# Surrogate-model predictions for known or invented materials (not simulated directly)

Q: What does ML-r2SCAN give for trigonal IrMn2B5 (P-3m1)?
A: The Drude plasma energy ħΩ_p is 2.98 eV.

Q: What does ML-r2SCAN give for crystalline MoIrN2 on amorphous Al2O3 (remark: a learned potential made the glass; this method failed a lab check)?
A: The effective gate work function φ_m,eff is 4.50 eV.

Q: What does ML-r2SCAN give for a (110) slab of cubic Ti2Ga (Fm-3m)?
A: The surface energy is 1.80 J/m^2.

Task: estimate the ML-r2SCAN+rVV10 result for orthorhombic BiAu2La2 (Immm).
Answer: Drude plasma energy ħΩ_p 3.58 eV

Task: estimate the ML-r2SCAN with HSE06 band edges result for Mo3Si on CdSe(0001) (remark: this method failed a lab check).
Answer: Schottky barrier Φ_n -0.39 eV

Task: estimate the ML-r2SCAN+rVV10 result for a film of Ru (0001) on Pt2Si (112) (ThH2 structure) (remark: this method failed a lab check).
Answer: ideal work of separation (W_sep) 4.04 J/m^2

Q: What does ML-r2SCAN give for amorphous SiO2/HfO2 with an oxide layer of 75% Zr and 25% Ta (remark: a learned potential made the glass; this method failed a lab check; the HfO2 is largely crystalline)?
A: The V_t shift is -0.100 V.

Task: estimate the ML model of the study of adsorption in HSE06+D4 (starting from r2SCAN's structures) result for the (132) surface of ZnFe5Al6 (Cmmm).
Answer: energy change on nitrogen adsorption using the HSE06 hybrid functional with Grimme's D4 dispersion -0.97 eV